Estimates, from a fitted model

Each compound, then its ML-estimated melting temperature T_m [kelvin]
Na₂Ge₄VO₁₁ | 1313
Na₃LaCl₆ | 854
Ba₂BeAs₂F₁₂ | 729
ErGe3Pt | 1450
Sb₄Se₅Cl₂ | 722
Sm₈Te₉ | 2089
Pr₉HoGa₉Au₂₃ | 1308
BrO (Fdd2) | 263